Estimated by a model fitted to DFT

{"formula": "fcc Pb(100)/trigonal Ag2F(01-11)", "xc": "ML-predicted r²SCAN+rVV10", "ideal work of separation (W_sep) [J m-2]": 1.08}
{"formula": "NiAl(110) deposited on NaTaO3(120)", "xc": "ML-predicted r²SCAN+rVV10", "remark": "this method failed a lab check: a work of adhesion's change between two substrates", "separation work [J m-2]": 0.76}
{"formula": "R3m Sb2TeSe2(0001) on P63/mmc GaS(0001)", "xc": "ML-predicted r²SCAN+rVV10", "ideal work of separation (W_sep) [J m-2]": 0.21}
{"formula": "Pm-3m Ni3Si(111) on Pm-3m Pd3Sn(111)", "xc": "ML-predicted r²SCAN+rVV10", "ideal work of separation (W_sep) [J m-2]": 3.26}
{"formula": "tetragonal CaMoO4(001)/ferroelectric orthorhombic ZrO2(100)", "xc": "ML-predicted r²SCAN+rVV10", "ideal work of separation (W_sep) [J m-2]": 2.16}
{"formula": "trigonal La2O3(01-11)/rhombohedral RbYS2(0001)", "xc": "ML-predicted r²SCAN+rVV10", "ideal work of separation (W_sep) [J m-2]": 0.19}
{"formula": "Bi(0001) deposited on Ta2O5(111)", "xc": "ML-predicted r²SCAN+rVV10", "remark": "this method failed a lab check: a work of adhesion's change between two substrates", "separation work [J m-2]": 0.32}
{"formula": "Re(0001) deposited on Zr-terminated ZrB2(0001)", "xc": "ML-predicted r²SCAN+rVV10", "remark": "this method has passed no lab check, and failed one on pairs that react", "separation work [J m-2]": 4.93}
{"formula": "hexagonal ScB2(11-20)/CsCl-type HoHg(110)", "xc": "ML-predicted r²SCAN+rVV10", "ideal work of separation (W_sep) [J m-2]": 3.19}
{"formula": "monoclinic HgCdO2(11-1)/cubic LaP(100)", "xc": "ML-predicted r²SCAN+rVV10", "ideal work of separation (W_sep) [J m-2]": 1.25}
{"formula": "tetragonal SrCu2O2(101)/cubic Na2Se(111)", "xc": "ML-predicted r²SCAN+rVV10", "ideal work of separation (W_sep) [J m-2]": 0.62}
{"formula": "rhombohedral RbHoSe2(0001)/rhombohedral UO2F2(0001)", "xc": "ML-predicted r²SCAN+rVV10", "ideal work of separation (W_sep) [J m-2]": 0.4}
{"formula": "bcc Nb(110)/cubic Rb2PtCl6(111)", "xc": "ML-predicted r²SCAN+rVV10", "remark": "this method failed a lab check: work of separation", "ideal work of separation (W_sep) [J m-2]": 2.06}
{"formula": "F-43m AgI(110) on P-4m2 InGaSb2(112) [zincblende (110)]", "xc": "ML-predicted r²SCAN+rVV10", "ideal work of separation (W_sep) [J m-2]": 0.67}
{"formula": "orthorhombic Ti9Se2(010)/monoclinic TaS3(10-2)", "xc": "ML-predicted r²SCAN+rVV10", "ideal work of separation (W_sep) [J m-2]": 1.96}
{"formula": "tetragonal Ba2ZrO4(001)/cubic CdS(100)", "xc": "ML-predicted r²SCAN+rVV10", "ideal work of separation (W_sep) [J m-2]": 0.93}
{"formula": "half-Heusler NdPdBi(110)/orthorhombic ScAlN2(010) [wurtzite (10-10)]", "xc": "ML-predicted r²SCAN+rVV10", "ideal work of separation (W_sep) [J m-2]": 1.73}
{"formula": "Fm-3m Cu(111) on Amm2 BaTiO3(100)", "xc": "ML-predicted r²SCAN+rVV10", "remark": "this method failed a lab check: work of separation", "ideal work of separation (W_sep) [J m-2]": 1.16}
{"formula": "ε-Cu15Si4(110)/fluorite ThO2(110)", "xc": "ML-predicted r²SCAN+rVV10", "remark": "this method failed a lab check: work of separation", "ideal work of separation (W_sep) [J m-2]": 1.25}
{"formula": "hexagonal Hf5Si3(10-10)/rhombohedral TlBiTe2(10-14)", "xc": "ML-predicted r²SCAN+rVV10", "remark": "this method failed a lab check: work of separation", "ideal work of separation (W_sep) [J m-2]": 2.31}
{"formula": "cubic TiN(100)/CsCl-type YbPd(110)", "xc": "ML-predicted r²SCAN+rVV10", "ideal work of separation (W_sep) [J m-2]": 1.5}
{"formula": "cubic RuSi(100)/wurtz-stannite Cu2CdSiSe4(010)", "xc": "ML-predicted r²SCAN+rVV10", "ideal work of separation (W_sep) [J m-2]": 1.28}
{"formula": "orthorhombic MgB4(100)/zinc-blende ZnTe(111)B", "xc": "ML-predicted r²SCAN+rVV10", "ideal work of separation (W_sep) [J m-2]": 0.81}
{"formula": "tetragonal K2HgO2(001)/cubic YN(100)", "xc": "ML-predicted r²SCAN+rVV10", "ideal work of separation (W_sep) [J m-2]": 0.48}
{"formula": "Im-3m Fe(100) on Cmcm NbB(010)", "xc": "ML-predicted r²SCAN+rVV10", "ideal work of separation (W_sep) [J m-2]": 4.2}
{"formula": "K(110) deposited on B-terminated MoB2(0001)", "xc": "ML-predicted r²SCAN+rVV10", "remark": "this method has passed no lab check, and failed one on pairs that react", "separation work [J m-2]": 1.67}
{"formula": "Fm-3m Al(100) on Pm-3m ZrIr3(110)", "xc": "ML-predicted r²SCAN+rVV10", "ideal work of separation (W_sep) [J m-2]": 5.51}
{"formula": "sulvanite-type Cu3VSe4(110)/tetragonal CuInS2(110)", "xc": "ML-predicted r²SCAN+rVV10", "ideal work of separation (W_sep) [J m-2]": 0.75}
{"formula": "Cmcm ScGe2(021) on P6/mmm YSi2(10-10)", "xc": "ML-predicted r²SCAN+rVV10", "ideal work of separation (W_sep) [J m-2]": 1.9}
{"formula": "tetragonal Nb4N5(001)/tetragonal NbP(001)", "xc": "ML-predicted r²SCAN+rVV10", "ideal work of separation (W_sep) [J m-2]": 3.63}
{"formula": "tetragonal Zr3Te(100)/tetragonal BaCu2O2(001)", "xc": "ML-predicted r²SCAN+rVV10", "remark": "this method failed a lab check: work of separation", "ideal work of separation (W_sep) [J m-2]": 2.64}
{"formula": "cubic ZrRu(100)/cubic MgAg(110)", "xc": "ML-predicted r²SCAN+rVV10", "ideal work of separation (W_sep) [J m-2]": 3.17}